Estimates, from a fitted model

For each compound: ML-estimated Debye characteristic temperature [K]; ML-estimated volume per atom [Å³]; ML-estimated formation enthalpy [eV/atom]
GdTiZr, 235, 24.2, -0.08
AgCoSe2, 207, 18.99, -0.29
As2LuO8Rb3, 299, 16.98, -2.32
LuPd2Si, 271, 16.57, -1.00
Nd3Re7, 186, 19.20, -0.06
Zr3.68Ge0.32 (Pm-3n, cubic), 273, 22.4, -0.28
CoGa4Pr, 343, 17.73, -0.52
HfPd2, 234, 16.59, -0.82